{"formula": "TiVCo2Au", "sg": "Amm2", "xc": "ML-r²SCAN, quasi-harmonic to first order", "direction-averaged linear expansion coefficient αL(300 K) computed with the r2SCAN functional [10⁻⁶/K]": 11}
{"formula": "BaSr4Ca15Ni3Pt9", "sg": "Amm2", "xc": "ML-r2SCAN", "B0 [GPa]": 41}
{"formula": "VW5Ir6", "sg": "Immm", "case": "(103)-oriented surface", "xc": "ML-r2SCAN", "vacuum work function [eV]": 4.7}
{"formula": "hexagonal NbN(10-10) on rhombohedral Ge4As2Te7(0001)", "xc": "ML-r²SCAN+rVV10 with HSE06 band edges", "remark": "this method failed a lab check", "electron barrier height [eV]": 0.5}
{"formula": "AgAlSi2As4", "sg": "I-4", "xc": "ML-r2SCAN", "remark": "without LO-TO splitting", "highest optical phonon frequency at Γ [cm^-1]": 409}
{"formula": "Bi6Te7", "sg": "P2_1/m", "case": "(102)-oriented surface", "xc": "ML-r²SCAN+rVV10", "vacuum work function [eV]": 4.4}
{"formula": "Sr3W2O9", "sg": "C2/c", "case": "vanadium incorporated on the tungsten sublattice", "xc": "ML-DD-RSH-CAM", "remark": "further charges may be stable", "transition level ε(+1/0) measured from the VBM [eV]": 2.1}
{"formula": "silver containing dissolved technetium at 600 kelvin", "xc": "ML-r2SCAN", "grain boundary segregation free energy [eV]": 0.0}
{"formula": "CaAu2", "sg": "Imma", "xc": "ML-PBEsol + spin-orbit coupling", "electrical resistivity at 300 K [μΩ·cm]": 13}
{"formula": "interface of Al0.3125Ga0.6875As0.9375P0.0625 with Al0.6875Ga0.3125As0.6875P0.3125, strained to InP (001)", "xc": "ML-HSE06 + spin-orbit coupling", "remark": "this method failed a lab check", "band offset VBM(first layer) − VBM(second layer) [eV]": 0.3}
{"formula": "AgSiTeO6", "sg": "C2/c", "xc": "ML-r2SCAN", "hole effective mass mh* [m₀]": 2.2}
{"formula": "BiRhS", "sg": "P2_13", "xc": "ML-r2SCAN", "r2SCAN electronic dielectric constant": 25}